Formula; Symmetry; Theory; Result
V3W3Si2; R32; ML-r2SCAN+rVV10; estimated band gap 0.00 eV
β-BaO2H2 (001) covered by pyrite-type PtAs2 (100); -; ML-r2SCAN+rVV10 with HSE06 band edges; valence offset (film less substrate) 2.61 eV